Surrogate-model predictions

ML-predicted HSE gives La substituting for Al neighboring Li substituting for Al (La_{Al}–Li_{Al}) in α-aluminium oxide in R-3c, no. 167 a binding energy (energy cost of separating the pair) for neutral pair from neutral constituents of 1.46 eV.
surrogate r²SCAN predicts that Pd diffusing interstitially in cadmium(II) telluride (neutral charge state) has a migration barrier of 0.41 eV.